# Learned estimates of DFT results for possibly hypothetical materials (not calculations)

K2Rb14Zr3O14 [Immm] by ML-r2SCAN meta-GGA => bulk modulus B 35 GPa
Gd2Co2Al [Immm] by ML-r2SCAN meta-GGA => bulk modulus B 80 GPa
PbNbF6 [R-3m] by ML-r2SCAN meta-GGA => bulk modulus B 38 GPa
V3Ti3B4 [Amm2] by ML-r2SCAN meta-GGA => bulk modulus B 218 GPa
WFe6Ga2 [Fmmm] by ML-r2SCAN meta-GGA => bulk modulus B 165 GPa
La2AlGaFe5 [R-3m] by ML-r2SCAN meta-GGA => bulk modulus B 80 GPa
LaMgTa3Pd6 [I41/amd] by ML-r2SCAN meta-GGA => bulk modulus B 149 GPa
La4Ag2AsIn [R-3m] by ML-r2SCAN meta-GGA => bulk modulus B 54 GPa
YMo(BO3)2 [R-3] by ML-r2SCAN meta-GGA => bulk modulus B 157 GPa
Mn5Sn [Cmmm] by ML-r2SCAN meta-GGA => bulk modulus B 76 GPa
Si2Pt9Al [P4/mmm] by ML-r2SCAN meta-GGA => bulk modulus B 254 GPa
CoTa3 [Cmcm] by ML-r2SCAN meta-GGA => bulk modulus B 212 GPa
CoO2 [Pbca] by ML-r2SCAN meta-GGA => bulk modulus B 218 GPa
C10H14Br2ClN [P-1] by ML-r2SCAN+rVV10 => bulk modulus B 12 GPa
Nb4AuSnO2 [P-6m2] by ML-r2SCAN meta-GGA => bulk modulus B 179 GPa
Y6OsBi2 [P-62m] by ML-r2SCAN+rVV10 => bulk modulus B 64 GPa
Sr3Y3CrSi7Ru6 [P4/nmm] by ML-r2SCAN meta-GGA => bulk modulus B 73 GPa
C4H12Cu3Ta2Pr2O10 [P-1] by ML-r2SCAN+U+rVV10 => bulk modulus B 52 GPa
Y3Ir2 [P-421m] by ML-r2SCAN meta-GGA => bulk modulus B 96 GPa
ScLaRh4 [F-43m] by ML-r2SCAN meta-GGA => bulk modulus B 163 GPa
Sr4Cu3Al [Pmm2] by ML-r2SCAN meta-GGA => bulk modulus B 27 GPa
CaGeO2 [C2/m] by ML-r2SCAN+U => bulk modulus B 63 GPa
MnZr3C2S2 [P3m1] by ML-r2SCAN meta-GGA => bulk modulus B 153 GPa
LaORh [Imma] by ML-r2SCAN meta-GGA => bulk modulus B 125 GPa